Note: every value here is a machine-learned estimate of the named method's result; none was calculated or measured. Some random noise has been added.

The value we adopt for the estimated r2SCAN segregation energy (dopant energy at the best interface site minus that inside the semiconductor) of an interface between Sb and SiGe(110) containing a single Sc interstitial (remark: an idealized interface) is -2.06 eV.
Estimated HSE06 puts the binding energy Eb (neutral pair from neutral constituents, positive means attraction) for a germanium–phosphorus defect pair (Ge(Al)–P(O)) in rhombohedral AlLaO₃ (R-3c) at about 3.6 eV.
The estimated r2SCAN functional places the segregation energy (energy change on moving the dopant from inside the semiconductor to its most stable interface site) for the PtAl2 (relaxed from COD 9009032)/Ge(001) heterointerface hosting a single Ta interstitial (remark: an idealized interface) at about -3.3 eV.
The estimated HSE06 binding energy of the complex (energy released on pairing) for neutral defects for Mg on Ti's site next to interstitial O in anatase TiO2 (I41/amd) is 0.1 eV.
Based on estimated HSE06, the pair binding energy for neutral defects (positive if bound) for the Sr–Bi complex (SrSi–BiSi) in hafnon (HfSiO4) is estimated at 6.2 eV.
Within the estimated HSE06 approximation, the total binding energy for a cluster of three Mg and one Ga substituted next to a vacancy in elemental silicon-I (remark: all defects neutral) takes the value about 6.36 eV.
Density functional theory with estimated r2SCAN+rVV10 puts the relaxed work of adhesion for the Rh(111)/α-silicon nitride-type Si3N4(0001) junction incorporating 1.9e14 atoms/cm² of B (remark: this method failed its lab check) at 2.66 J m-2.
According to estimated HSE06, the association energy (neutral defects, positive if bound) for an O vacancy adjacent to a F dopant on an O site in rutile GeO₂ equals -0.5 eV.
Based on estimated HSE06, the vacancy-dopant cluster binding energy (amount by which the neutral cluster lies below all its isolated neutral parts) for a complex of one vacancy and three Al and one B on adjoining lattice sites in Ge is estimated at 1.3 eV.
In the case of Y_Si-Ga_Si in silicon-I, the binding energy (neutral defects, positive means attraction) from estimated HSE06 is 1.1 eV.
At the estimated r2SCAN level, the solute segregation energy (energy with the dopant at its preferred interface site less that with it in the semiconductor) for an extra W atom between lattice sites at the buried interface of TiAl-covered Ge(111) (remark: an idealized interface) is about -3.5 eV.
For a substitutional Ni impurity at the Ge site neighboring a Sc interstitial defect (Ni_Ge–Sc_i) in zinc-blende Si0.5Ge0.5 (ordered alloy structure), the estimated HSE06 E_bind (> 0 is attractive) for neutral defects is 2.12 eV.
The predicted best-site segregation energy for interstitial Mo placed at the MoN (rock salt)-on-Si(001) interface (remark: an idealized interface), using estimated r2SCAN, is about -1.45 eV.
The entry for NbB(111) covered first with 0.20 ML of H and then with Cr(110) (remark: not checked against measurements) records the estimated r2SCAN interfacial work of separation as about 4.47 J m-2.
As for Sn substituting for Si at the boundary between Si(111) and a film of W (remark: an idealized interface), the segregation energy per atom (most stable interface position minus a position inside the semiconductor) with estimated r2SCAN comes out at about -0.2 eV.
